Learned estimates of DFT results:

- bilayer AsSO4(OH): ML-r2SCAN+rVV10 (remark: this method failed a lab check) work of separation W_sep 0.263 J/m2
- Al (111) bonded to thortveitite-type Y₂Si₂O₇ (110): ML-r2SCAN+rVV10 with HSE06 band edges electron Schottky barrier 1.79 eV
- AlAs (F-43m), Se on As's site: ML-r2SCAN with HSE06 band edges (remark: further charges may be stable) (0/+) thermodynamic transition level above the valence band edge 2.03 eV
- Fm-3m Al(111) on R-3c AlF3(10-14): ML-r2SCAN+rVV10 with HSE06 band edges (remark: this method failed a lab check) electron Schottky barrier 2.71 eV
- P4₂/mnm SnO₂ (101) with a Fm3̄m SrCl₂ (111) overlayer: ML-r2SCAN+rVV10 with HSE06 band edges barrier height for holes going from the film to the substrate 0.13 eV
- AlCr7O12 (P3), (10-11) surface, from the bulk band edges: ML-r2SCAN+U ionisation energy 5.98 eV
- R3c BaB₂O₄ (112̄0) on a P3̄m1 Hf₂N₂S (0001) substrate, lattice match 2: ML-r2SCAN+rVV10 (remark: this method failed a lab check) W_sep 1.01 J/m2
- amorphous Zn₀.₅₅Ga₀.₃₆Ti₀.₀₉O₁.₂₇: ML-r2SCAN+rVV10 (remark: a learned potential made the glass) Young's modulus 97 GPa
- Ag4Pd6Rh3Se19 (C2/m): ML-r2SCAN+rVV10 estimated band gap 0.00 eV
- Nb₀.₇Al₀.₃O₂.₂ deposited on InGaAs₂: ML-r2SCAN with hybrid band edges (remark: a learned potential made the glass; this method failed a lab check) barrier height for electrons going from the semiconductor to the insulator 1.75 eV
- Ga₃N₂ (112̄3) (R3̄c, #167): ML-r2SCAN+rVV10 E_vac − EF 4.48 eV
- amorphous Ge₀.₄₆Se₀.₂₉Si₀.₁₆Te₀.₀₉: ML-r2SCAN+rVV10 (remark: a learned potential made the glass) mass density ρm 4.57 g/cm3